Compound  Symmetry  Functional  Result
CdCuO<sub>2</sub>  I4<sub>1</sub>/amd  ML-r2SCAN+U  largest atomic magnetic moment 0.63 Bohr magnetons
In2MoO5  C2/c  ML-r2SCAN  refraction index 2.47
FeHf<sub>2</sub>MnO<sub>6</sub>  P1  ML-r2SCAN+U  elastic tensor component C<sub>66</sub> 77.1 GPa
CaF<sub>5</sub>NaSr  P2<sub>1</sub>2<sub>1</sub>2<sub>1</sub>  ML-r2SCAN  predicted hydrostatic deformation potential of the lowest direct gap (dE/d ln V) -5.42 eV
Li6Mn5Ge3P7O34  Pbcn  ML-r2SCAN+U  spacing of the two lowest conduction bands in the spin channel of the CBM 0.21 eV
Co<sub>7</sub>Ge<sub>3</sub>NbSc<sub>4</sub>  P2<sub>1</sub>/c  ML-r2SCAN  phonon zero-point energy E<sub>ZP</sub> 36.9 meV atom⁻¹
AgTl2Se3Cl  P21/m  ML-r2SCAN+rVV10  bulk modulus 31 GPa
Cl<sub>2</sub>H<sub>14</sub>Si<sub>22</sub>  P-1  ML-r2SCAN+rVV10 shifted to the HSE06 gap  double refraction at long wavelengths 0.165